GdSIF (Imm2, #44) by ML-DFT-HSE06 → optical permittivity ε_opt 4.41
film of Mo(110) on Li2O(110) by ML-r²SCAN+rVV10 with HSE06 band edges → n-type Schottky barrier 2.91 eV
film of TiN(001) on Sr-terminated SrSnO3(010) by ML-r²SCAN+rVV10 with HSE06 band edges → n-type Schottky barrier -0.36 eV
SrCa5Ag6Ge3O15 (R3m) by ML-DFT-HSE06 → formation energy -1.80 eV atom⁻¹